compound & space group & functional & G [GPa] \\
\hline
Mn3Pd2Zn & C2/m, #12 & ML-r2SCAN & 54 \\
VB13Sb6W3 & P63/mmc & ML-r2SCAN & 75 \\
Y2NbZnBi6O20 & P-1 & ML-r2SCAN+rVV10 & 56 \\
In2GaF5 & C2/c, #15 & ML-r2SCAN+U & 8.7 \\